Machine-learning estimates, not calculations

ML-estimated DFT-HSE06 gives a silver substitutional on hafnium neighboring a barium substitutional on hafnium in m-hafnium(IV) oxide a binding energy of the complex ((Ag_{Hf}-Ba_{Hf})²⁻ formed from Ag_{Hf}⁻ + Ba_{Hf}⁻, energy released on pairing) of 1.4 eV. estimated DFT-HSE06 gives an iron substitutional on silicon neighboring a tellurium substitutional on nitrogen in beta-trisilicon tetranitride (remark: shallow levels aren't counted) a double acceptor level (-/2-) above Ev of 5.63 eV. estimated DFT-r2SCAN predicts that Hf migration by the vacancy mechanism in GaSb (space group F-43m) (zinc-blende, on Ga's site, paired with a vacancy of Ga, charge +1) has a migration barrier of 1.89 eV. ML-estimated DFT-HSE06 predicts that an aluminum substitutional on silicon neighboring an interstitial lithium atom in quartz (silicon(IV) oxide) (space group P3₂21, trigonal) has a binding energy of the complex (neutral defects, energy released on pairing) of 7.39 eV. estimated DFT-r2SCAN predicts that Mo migration by the interstitial mechanism in In2O3 (space group Ia-3) (bixbyite, charge +2) has a migration barrier of 1.53 eV. ML-predicted DFT-HSE06 predicts that a potassium substitutional on silicon neighboring an oxygen-site vacancy in hafnon (hafnium(IV) silicate) has a binding energy of the complex ((K_{Si}-V_{O})³⁺ formed from K_{Si}⁺ + V_{O}²⁺, energy released on pairing) of 2.75 eV. surrogate DFT-HSE06 gives a carbon substitutional on oxygen neighboring an interstitial beryllium atom in α-aluminum(III) oxide (remark: shallow levels aren't counted) a donor level (+/0) above Ev of 3.61 eV. estimated DFT-HSE06 gives an aluminum substitutional on scandium neighboring an indium substitutional on scandium in C-type scandium sesquioxide (remark: shallow levels aren't counted) a transition level (0/2-) above Ev of 5.31 eV. ML-estimated DFT-HSE06 gives a silver substitutional on zinc neighboring an interstitial vanadium atom in ZnO (zinc monoxide) a binding energy of the complex (neutral defects, energy released on pairing) of 2.55 eV. surrogate DFT-HSE06 gives Bi on Ge's site next to Se on Ge's site in diamond-cubic Ge (space group Fd-3m) a binding energy of the complex ((Bi_{Ge}-Se_{Ge})⁺ formed from Bi_{Ge}⁺ + Se_{Ge}²⁺ + 2 e⁻, energy released on pairing) of 0.63 eV. surrogate DFT-HSE06 gives a phosphorus substitutional on tellurium neighboring a tin substitutional on cadmium in CdTe (cadmium(II) telluride) (remark: shallow levels aren't counted) a transition level (+/-) above Ev of 1.2 eV. ML-predicted DFT-r2SCAN gives Ta migration by the interstitial mechanism in GaP (space group F-43m) (zinc-blende, charge +4) a migration barrier of 1.76 eV.